Estimated by a model fitted to DFT

[surrogate r2SCAN+rVV10] hexagonal CuS(0001) on a cubic RhSi(111) substrate: work of separation = 2.44 J/m2
[surrogate r2SCAN+rVV10] orthorhombic NiSi(001) on a cubic C(111) substrate (remark: this method failed a lab check: work of separation): work of separation = 4.17 J/m2
[surrogate r2SCAN+rVV10] TaN(101̄1) (P6̄2m) on a cubic TiRe(110) substrate: work of separation = 4.29 J/m2
[surrogate r2SCAN+rVV10] CuPd(110) bonded to Al₂O₃(112̄0) (corundum structure) (remark: this method failed a lab check: a work of adhesion's change between two substrates): work of separation = 1.35 J/m2